Estimated by a model fitted to DFT

When Pm-3m YZn(100) on P-6m2 MoC(11-20) is calculated with estimated r²SCAN+rVV10, the W_sep is 3.41 J/m².
We ran estimated r²SCAN+rVV10 on hexagonal C(0001) on orthorhombic Ba2ZnAs2(010) (remark: this method failed a lab check: work of separation) and found that its W_sep is 0.37 J/m².
When cubic Ag(110) on cubic Mo3Ge(100) is calculated with estimated r²SCAN+rVV10, the W_sep is 2.71 J/m².
When the Hf(0001)/Ti-terminated Ti5Si3(0001) interface is calculated with estimated r²SCAN+rVV10 (remark: this method has passed no lab check, and failed one on pairs that react), the W_sep is 3.3 J/m².
When cubic HgF2(111) on tetragonal Zr3GeO8(001) is calculated with estimated r²SCAN+rVV10, the W_sep is 1.88 J/m².
We ran estimated r²SCAN+rVV10 on orthorhombic PtSi(100) on tetragonal Ti2N(110) and found that its W_sep is 4.63 J/m².
We ran estimated r²SCAN+rVV10 on Fm-3m CoSi2(111) on P4/mbm Nb3B2(110) and found that its W_sep is 4.05 J/m².
We ran estimated r²SCAN+rVV10 on cubic ScNiSb(110) on tetragonal Pr2O2Te(103) and found that its W_sep is 1.23 J/m².